Crystal; Symmetry; Functional; Total (electronic + ionic) dielectric constant
Mn3V2CrIn2Ir4O18; Pm; ML-r2SCAN+U and HSE06; 18.9